Rough figures, taken from calculations and perturbed at random

Compound	Symmetry	Case	Theory	Remark	ε(1+/1−) − E_v [eV]
orthorhombic hafnium dioxide	Pca2_1	H interstitial defect next to an O self-interstitial (H_i–O_i)	approximate HSE06 hybrid DFT	-	2.45
wurtzite gallium(III) nitride	P6_3mc	substitutional Be impurity at the Ga site next to a substitutional Cd impurity at the Ga site (Be_Ga–Cd_Ga)	approximate HSE06 hybrid DFT	the host may rearrange around Be_Ga–Cd_Ga(+1)	0.37